Formula; Symmetry; System; Functional; Energy of formation [eV]
Pr21Zn5Ge15As14; R-3m; neutral Ge vacancy, Ge-rich; ML-r2SCAN; 1.01